The (211) facet of NbTc (Pm-3m, no. 221) was studied in ML-r²SCAN, where its work function equals 3.83 eV.
Within ML-r²SCAN with HSE06 band edges, Rh at the Cu position in TiCu2O4 (P4_2/mbc, no. 135) (remark: further charges may be stable) is found to have a transition level above valence band (+1/0) of 1.63 eV.
the β-Al1.25Ga0.75O3–β-Al1.25In0.25Ga0.5O3 heterointerface on a (001) β-Ga2O3 substrate was studied in an ML model of a dielectric-dependent hybrid with spin–orbit coupling (remark: this method failed a lab check), where its electron barrier from the first layer into the second equals -0.43 eV.
Within ML-LDA, the (100) surface of EuZnSn3 (I4mm) is found to have a work function of 4.08 eV.
Within ML-HSE06 with spin–orbit coupling, the In0.125Ga0.875As–AlAs0.3125P0.1875Sb0.5 heterointerface on a (001) InP substrate (remark: this method failed a lab check) is found to have an electron barrier from the first layer into the second of 0.64 eV.
Within ML-r²SCAN+rVV10, C3H3CuN2 (Pbca, no. 61) is found to have an electron effective mass of 2.08 m_e.
Within ML-r²SCAN, a largely disordered AlCu/a-Al2O3 stack (remark: a learned potential made the glass; this method failed a lab check) is found to have an effective work function of 3.81 eV.
Within ML-r²SCAN+rVV10, non-crystalline 78SiO2·22P2O5 (remark: a learned potential made the glass) is found to have a formation energy of -2.69 eV/atom.